Machine-learning estimates, not calculations

Crystal; Space group; Case; Method; Remark; Result
monoclinic ZrO2; -; substitutional Na on the Zr sublattice next to Si on the Zr site; surrogate HSE06; shallow levels aren't counted; ε(0/-1) − E_V 0.78 eV
molybdenite (MoS2); P63/mmc; nearest-neighbour configuration of one Cl atom in place of a host S atom and the Fe_i defect; ML-estimated HSE06; shallow levels aren't counted; +2/+1 level relative to the VBM 0.27 eV
HfZrO4; Pc; nearest-neighbor pair of W substituting for Hf and a C_Hf substitution, an ordered alloy; ML-estimated HSE06; shallow levels aren't counted; energy of the +1/0 transition above the valence band top 3.69 eV
cubic Sc2O3; Ia-3; interstitial Ni directly beside B occupying one Sc site; surrogate HSE06; -; energy gain upon B_Sc(0) + Ni_i(+2) → B_Sc–Ni_i(+2) 1.37 eV
diamond (C); -; V_C-Co_i pair; surrogate HSE06; -; equilibrium binding energy at mid-gap 5.59 eV
germanium; -; nearest-neighbor pair of zinc at a germanium site and aluminum at a germanium site; surrogate HSE06; -; binding energy (positive if they attract) (between neutral defects) -0.13 eV
InGaZnO4; P2/m; Sr at a site normally held by Zn and Mn on the Zn sublattice on neighbouring sites, an ordered alloy; ML-predicted HSE06; shallow levels aren't counted; +1/0 charge-state transition energy above the VBM 1.31 eV
TiO2; P42/mnm; As(Ti) diffusing via V(Ti) in charge state -3, rutile; ML-estimated HSE06; -; kinetic barrier to long-range diffusion 1.89 eV
SiC; F-43m; As migration by the interstitial mechanism, 3C, charge -1; ML-predicted r2SCAN; -; activation energy for migration 1.77 eV
Al; -; Ni on the Al site paired with a Al vacancy, fcc; estimated r2SCAN; -; long-range migration barrier 1 eV
silicon; -; Na_i-O_i pair; estimated HSE06; -; Fermi-level-dependent binding energy at the conduction band's bottom 0.35 eV
sinoite (disilicon dinitride oxide); -; chlorine at the oxygen position neighboring an interstitial vanadium atom; ML-estimated hybrid DFT (HSE06); shallow levels aren't counted; E_CBM - E(-/0) 1.35 eV
ferroelectric orthorhombic HfO2; -; Sr_Hf substitution beside an I_O substitution; estimated HSE06; shallow levels aren't counted; +1/-1 level, VBM-referenced 1.58 eV
wurtzite BeO; P63mc; Br replacing an O atom paired with a P atom occupying an O site; ML-estimated HSE06; shallow levels aren't counted; (+1/0) level measured from the valence band maximum 3.01 eV
β-Ga2O3; -; Ag_Ga-Hf_Ga pair; ML-estimated HSE06; shallow levels aren't counted; depth of the 0/-1 level below the CBM 2.64 eV
cubic BN; -; 1NN complex of the O_N substitutional defect with the Sb_B substitutional defect; ML-predicted HSE06; shallow levels aren't counted; transition level above valence band (+2/+1) 2.19 eV